This document contains no calculations or measurements, only machine-learned estimates of what each named method would give. Some random noise has been added.

The surrogate r²SCAN functional places the best-site segregation energy for the WSi2 (MoSi2 type)/SiGe(110) heterointerface hosting a single Pd interstitial (remark: an idealized interface) at -1.2 eV.
The surrogate r²SCAN result for the best-site segregation energy (interface minus semiconductor interior) of one W atom in an interstitial position at the Si(110) face beneath a layer of Au2Ga (relaxed from COD 1510410) (remark: an idealized interface) is -1.14 eV.
Surrogate r²SCAN | substitutional Bi on the Si site at the junction of Ni5Ga3 (relaxed from COD 1523251) and Si(111) (remark: an idealized interface) | bulk-to-interface transfer energy (dopant energy at the best interface site minus that in the semiconductor) | -0.5 eV
Applied to one H atom in an interstitial position at the plane of contact between Ni3Si (Cu3Au type) and Ge(110) (remark: an idealized interface), surrogate r²SCAN gives the segregation energy (best interface site versus semiconductor bulk, negative values favour pile-up) as about -1.5 eV.
As for an extra F atom between lattice sites at the interface that Si(110) forms with La (remark: an idealized interface), the bulk-to-interface transfer energy (dopant energy at the best interface site minus that in the semiconductor) with surrogate r²SCAN comes out at -2.91 eV.
For S on a host lattice site located at the Si(111)/Mo8P5 boundary (remark: an idealized interface), the segregation energy (final minus initial energy as the dopant leaves the semiconductor interior for the best interface site) expected from surrogate r²SCAN is -3.0 eV.
The predicted segregation energy (best interface site versus semiconductor bulk, negative values favour pile-up) for the Te_Si substitutional defect at the interface between Sb and Si(110) (remark: an idealized interface), using surrogate r²SCAN, is -1.13 eV.
Density functional theory with surrogate r²SCAN puts the dopant segregation energy (positive if the dopant prefers the semiconductor interior to every interface site) for the Ir/Si(001) heterointerface hosting an extra Cl atom between lattice sites (remark: an idealized interface) at about -4.3 eV.
The predicted interfacial dopant segregation energy for the Cu_i defect where a-SiO2 meets SiGe3(001) (remark: an idealized interface; a learned potential made the glass), using surrogate r²SCAN, is -0.93 eV.
